Estimated by a model fitted to DFT

[ML-r²SCAN+rVV10] ThOSe(001)/NdOCl(001) stack: work of separation = 0.76 J/m²
[ML-r²SCAN+rVV10] R-3 Pd20Te7(01-12) on P4/mbm V3B2(110): work of separation = 4.26 J/m²
[ML-r²SCAN+rVV10] Pd2Ge(10-10)/Na2HgO2(001) stack (remark: this method failed a lab check: work of separation): work of separation = 0.86 J/m²
[ML-r²SCAN+rVV10] Pm-3m Ba3SnO(100) on Fd-3m LuIr2(110): work of separation = 2.47 J/m²
[ML-r²SCAN+rVV10] CuAu(101)–scheelite-type LiYF4(101) interface (remark: this method failed a lab check: a work of adhesion's change between two substrates): work of separation = 0.49 J/m²
[ML-r²SCAN+rVV10] MoGe2(001)/Li2Se(110) stack (remark: this method failed a lab check: work of separation): work of separation = 0.87 J/m²
[ML-r²SCAN+rVV10] Pt2Si3(0001)/Ta2Si(211) stack: work of separation = 3.34 J/m²
[ML-r²SCAN+rVV10] ScAl3C3(0001)/CeO2(111) stack: work of separation = 1.98 J/m²